Rough figures, taken from calculations and perturbed at random

| Crystal | Symmetry | System | Theory | Remark | Result |
|---|---|---|---|---|---|
| boron nitride (BN) | No. 216 | antimony interstitial migration, zinc-blende, triply positive | approximate HSE06 | r2SCAN's barrier changed by -0.38 eV from the smaller supercell to the larger, so it may not be converged in the cell's size | energy barrier for three-dimensional migration 6.81 eV |
| indium oxide (In<sub>2</sub>O<sub>3</sub>) | No. 206 | fluorine interstitial migration, bixbyite, singly negative | approximate r²SCAN | - | energy barrier for three-dimensional migration 1.93 eV |
| Sc2O3 | Ia-3 | W migration by the interstitial mechanism, bixbyite, charge +6 | approximate r²SCAN | r2SCAN's barrier changed by -1.05 eV from the smaller supercell to the larger, so it may not be converged in the cell's size; In r2SCAN a form with the displaced host atom further from the guest, or the host further rearranged, lies up to 1.3 eV below the lowest compact form | energy barrier for three-dimensional migration 2.69 eV |
| gallium arsenide (GaAs) | No. 216 | zirconium interstitial migration, zinc-blende, doubly positive, unpaired electrons: 2 | approximate r²SCAN | The search reached its limit of time before it had tried every likely hop, so a lower path is likelier than usual; If the spin changes on the way, to 0 unpaired electrons, the barrier in r2SCAN could be as low as 1.20 eV; If the spin changes on the way, to 0 unpaired electrons, the barrier in HSE06 could be as low as 1.32 eV | energy barrier for three-dimensional migration 2.34 eV |
| germanium dioxide (GeO<sub>2</sub>) | No. 136 | V<sub>Ge</sub>-mediated Ti<sub>Ge</sub> diffusion, rutile, net charge -4 | approximate HSE06 | - | energy barrier for migration along [0 0 1] 2.95 eV |
| hafnium oxide (HfO<sub>2</sub>) | No. 14 | vanadium interstitial migration, monoclinic, doubly positive, unpaired electrons: 3 | approximate r²SCAN | - | energy barrier for migration along [1 0 1] 2.82 eV |
| ZnO | P63mc | Ru migration by the interstitial mechanism, wurtzite, charge +3, unpaired electrons: 1 | approximate r²SCAN | The search reached its limit of time before it had tried every likely hop, so a lower path is likelier than usual | energy barrier for three-dimensional migration 1.49 eV |
| strontium titanate (SrTiO<sub>3</sub>) | No. 140 | bromine interstitial migration, tetragonal, singly negative | approximate r²SCAN | r2SCAN's barrier changed by +0.34 eV from the smaller supercell to the larger, so it may not be converged in the cell's size | energy barrier for three-dimensional migration 2.09 eV |